Surrogate-model predictions

Crystal	System	Functional	Remark	Result
4H-SiC	C interstitial and Ge substituting for C on neighbouring sites	surrogate HSE06	shallow levels aren't counted	transition level below conduction band (+3/+2) 2.89 eV
monoclinic HfO2	Fe on Hf's site next to Mo on Hf's site	estimated HSE06	shallow levels aren't counted	distance of the +2/+1 level below the conduction band 5.02 eV